Learned estimates of DFT results (not first-principles results).

ML-r2SCAN+rVV10 gives amorphous 61B$_2$O$_3$·39Lu$_2$O$_3$ (remark: a learned potential made the glass) a Young's modulus E of 79 GPa.
ML-r2SCAN+rVV10 gives amorphous Al$_{0.74}$Sr$_{0.16}$Si$_{0.1}$O$_{1.015}$N$_{0.303}$ (remark: a learned potential made the glass) a Young's modulus E of 131 GPa.
ML-r2SCAN+rVV10 gives amorphous Si$_{0.64}$Sr$_{0.36}$O$_{0.247}$N$_{0.929}$ (remark: a learned potential made the glass) a Young's modulus E of 118 GPa.
ML-r2SCAN+rVV10 predicts that amorphous Si$_{0.92}$La$_{0.08}$O$_{1.354}$N$_{0.404}$ (remark: a learned potential made the glass) has a Young's modulus E of 98 GPa.
ML-r2SCAN+rVV10 predicts that amorphous Hf56Sr30Y14 oxynitride with 18% N (remark: a learned potential made the glass) has a Young's modulus E of 102 GPa.
ML-r2SCAN+rVV10 predicts that amorphous Si$_{0.52}$La$_{0.43}$Al$_{0.05}$O$_{0.605}$N$_{0.77}$ (remark: a learned potential made the glass) has a Young's modulus E of 109 GPa.
ML-r2SCAN+rVV10 predicts that amorphous Hf63Cu37 oxide (remark: a learned potential made the glass) has a Young's modulus E of 127 GPa.
ML-r2SCAN+rVV10 gives amorphous Si$_{57}$B$_{43}$ (2.479 g/cm3) (remark: a learned potential made the glass) a Young's modulus E of 164 GPa.
ML-r2SCAN+rVV10 gives amorphous Mo36Al34Ta20Si10 oxide (remark: a learned potential made the glass) a Young's modulus E of 68 GPa.
ML-r2SCAN+rVV10 gives amorphous In$_{18}$As$_3$Se$_{79}$ (remark: a learned potential made the glass) a Young's modulus E of 20.2 GPa.
ML-r2SCAN+rVV10 gives amorphous Ba$_{84}$Zn$_{16}$ (remark: a learned potential made the glass) a Young's modulus E of 16.4 GPa.
ML-r2SCAN+rVV10 predicts that amorphous 64SiO$_2$·19TiO$_2$·17MgO (remark: a learned potential made the glass) has a Young's modulus E of 76 GPa.